# Values estimated by a neural network for known or invented materials (not simulated directly)

an ML model of a learned potential gives Si-Y-O glass (cation ratio Si:Y = 58:42) a density ρ of 3.55 g/cc.

an ML model of a learned potential gives Al-Si-Sr-O glass (cation ratio Al:Si:Sr = 59:26:15) a density ρ of 2.96 g/cc.

an ML model of a learned potential gives amorphous Ge25Se52Te23 a density ρ of 4.37 g/cc.

an ML model of a learned potential gives Mg-Al-Si-O glass (cation ratio Mg:Al:Si = 55:30:15) a density ρ of 2.82 g/cc.

an ML model of a learned potential predicts that germanium-arsenic-tellurium glass (15 at.% Ge, 31 at.% As and 54 at.% Te) has a density ρ of 5.20 g/cc.

an ML model of a learned potential predicts that gallium-arsenic-selenium-sulfur glass (26 at.% Ga, 22 at.% As, 13 at.% Se and 39 at.% S) has a density ρ of 3.73 g/cc.

an ML model of a learned potential predicts that amorphous Ge27S30Se35Te8 has a density ρ of 3.46 g/cc.

an ML model of a learned potential gives Sr-Al-Ta-Si-O glass (cation ratio Sr:Al:Ta:Si = 39:31:16:14) a density ρ of 4.41 g/cc.

an ML model of a learned potential predicts that gallium-germanium-silicon-selenium glass (13 at.% Ga, 19 at.% Ge, 11 at.% Si and 57 at.% Se) has a density ρ of 4.24 g/cc.

an ML model of a learned potential gives germanium-antimony-sulfur glass (17 at.% Ge, 15 at.% Sb and 68 at.% S) a density ρ of 3.02 g/cc.

an ML model of a learned potential gives silicon-arsenic-selenium-sulfur glass (11 at.% Si, 15 at.% As, 49 at.% Se and 25 at.% S) a density ρ of 3.28 g/cc.

an ML model of a learned potential predicts that amorphous Sb52Mg48 oxide has a density ρ of 4.14 g/cc.

an ML model of a learned potential predicts that La-Si-Ta-O glass (cation ratio La:Si:Ta = 71:16:13) has a density ρ of 5.96 g/cc.

an ML model of a learned potential predicts that amorphous Si96Ti4 oxynitride with 6% N has a density ρ of 2.25 g/cc.

an ML model of a learned potential predicts that Ta-Mg-Si-Ti-O glass (cation ratio Ta:Mg:Si:Ti = 39:36:17:8) has a density ρ of 5.11 g/cc.

an ML model of a learned potential gives Si-Y-O glass (cation ratio Si:Y = 55:45) a density ρ of 3.66 g/cc.

an ML model of a learned potential predicts that Y-Al-Ti-Si-O glass (cation ratio Y:Al:Ti:Si = 41:31:14:14) has a density ρ of 4.03 g/cc.

an ML model of a learned potential predicts that amorphous Mg56Si44 oxide has a density ρ of 2.68 g/cc.

an ML model of a learned potential gives arsenic-antimony-selenium glass (23 at.% As, 13 at.% Sb and 64 at.% Se) a density ρ of 4.58 g/cc.

an ML model of a learned potential gives arsenic-tellurium-selenium glass (60 at.% As, 34 at.% Te and 6 at.% Se) a density ρ of 5.08 g/cc.

an ML model of a learned potential gives amorphous Al53As47 oxynitride with 35% N a density ρ of 3.68 g/cc.

an ML model of a learned potential predicts that germanium-silicon-selenium glass (4 at.% Ge, 22 at.% Si and 74 at.% Se) has a density ρ of 3.32 g/cc.

an ML model of a learned potential predicts that germanium-tellurium-sulfur glass (28 at.% Ge, 7 at.% Te and 65 at.% S) has a density ρ of 2.66 g/cc.

an ML model of a learned potential predicts that silicon-arsenic-tellurium-selenium glass (6 at.% Si, 27 at.% As, 12 at.% Te and 55 at.% Se) has a density ρ of 4.24 g/cc.

an ML model of a learned potential gives amorphous Ge78Y22 oxide a density ρ of 3.85 g/cc.

an ML model of a learned potential gives Ga-Al-Ti-O glass (cation ratio Ga:Al:Ti = 69:21:10) a density ρ of 4.04 g/cc.

an ML model of a learned potential predicts that Si20.5Ta12.6O56.3N10.7 glass has a density ρ of 4.27 g/cc.

an ML model of a learned potential gives Mg-Sc-Si-O glass (cation ratio Mg:Sc:Si = 56:27:17) a density ρ of 3.18 g/cc.

an ML model of a learned potential predicts that Sr-Al-Si-O glass (cation ratio Sr:Al:Si = 62:25:13) has a density ρ of 3.90 g/cc.

an ML model of a learned potential predicts that amorphous S91Mg9 oxynitride with 28% N has a density ρ of 3.07 g/cc.

an ML model of a learned potential predicts that germanium-silicon-antimony-tellurium glass (16 at.% Ge, 21 at.% Si, 19 at.% Sb and 44 at.% Te) has a density ρ of 4.98 g/cc.

an ML model of a learned potential gives germanium-antimony-sulfur glass (13 at.% Ge, 21 at.% Sb and 66 at.% S) a density ρ of 3.28 g/cc.